amorphous SiO2–HfO2 dielectric stack incorporating a layer of Ge–Ba–O with cation fractions of 75% Ge and 25% Ba; ML-r²SCAN (remark: a learned potential made the glass; this method failed a lab check; the HfO2 is largely crystalline); ΔV_th -0.517 V